# ML estimates for materials that may not exist

With ML-DFT (r2SCAN), we obtain for Ba2InMg (space group Cmcm) a plasma frequency of 2.10 eV.
Calculations on Ca3Ga4Ge4 (space group C2/m) with ML-DFT (r2SCAN) yield a plasma frequency of 3.15 eV.
Calculations on Co9Sc5Si7 (space group P-6) with ML-DFT (r2SCAN) yield a plasma frequency of 1.43 eV.
With ML-DFT (r2SCAN), we obtain for Ca2P3Pt7Y (space group Pmn2_1) a plasma frequency of 2.39 eV.
Calculations on AlGeMo (space group F222) with ML-DFT (r2SCAN) yield a plasma frequency of 3.09 eV.
Calculations on Ga3IrTe2Y3 (space group P-62m) with ML-DFT (r2SCAN) yield a plasma frequency of 2.94 eV.
With ML-DFT (r2SCAN), we obtain for Mg3Sc7Fe12S3 (space group I4/mmm) a plasma frequency of 2.31 eV.
With ML-DFT (r2SCAN), we obtain for Ge4Hf5Lu (space group P-62m) a plasma energy ħω_p (r2SCAN) of 2.84 eV.
With ML-DFT (r2SCAN), we obtain for CaNiSi3 (space group I4mm) a plasma frequency of 4.88 eV.
With ML-DFT (r2SCAN), we obtain for Rb5MoO6 (space group C2/m) a plasma frequency of 0.47 eV.
With ML-DFT (r2SCAN), we obtain for Al2NbZn (space group I4/mmm) a plasma frequency of 4.18 eV.
Calculations on Ba4LaO12Zr3 (space group Im-3m) with ML-DFT (r2SCAN) yield a plasma frequency of 1.29 eV.
With ML-r²SCAN+rVV10, we obtain for TiMnInSn2Se6 (space group Cmc21) a plasma frequency of 1.04 eV.
Calculations on Au7Ir5 (space group Pmmm) with ML-DFT (r2SCAN) yield a plasma frequency of 4.99 eV.
Calculations on Co4Fe9 (space group I4/m) with ML-DFT (r2SCAN) yield a plasma frequency of 6.10 eV.
Calculations on GaLaMg (space group P-62m) with ML-DFT (r2SCAN) yield a plasma frequency of 1.01 eV.